Rough figures, taken from calculations and perturbed at random.

Q: What is the approximate r2SCAN (VASP, relaxed) electron injection barrier shift for wide sample 4 of the a-Ti₀.₅₀(Si,Ge)0.50/Si₀.₅Ge₀.₅ contact stack with Se in place of Ge in the film (site 19, coordination shell of 7 Ti and 1 Si)? A: about -0.10 eV.
The value we adopt for the approximate hybrid DFT (HSE06) E_seg (relative to bulk Al₀.₅Ga₀.₅As) of substitutional C on the As site at the Al₀.₅Ga₀.₅As/GaAs(001) interface (2D concentration of 1.56×10¹⁴ atoms per cm²) is 0.0 eV.
Applied to the Cl interstitial at the interface between Ge and the Si(001) substrate (2D concentration of 1.69×10¹⁴ atoms per cm²) (remark: another sort of site lies lower), approximate DFT (r2SCAN) gives the energy difference, interfacial interstitial minus principal interface site as 0.00 eV.
Checked the approximate r2SCAN+rVV10 with HSE06 band edges conduction-band offset (HfSe₃ minus MoS₂) for 1L-HfSe₃/1L-MoS₂ and got -0.45 eV.
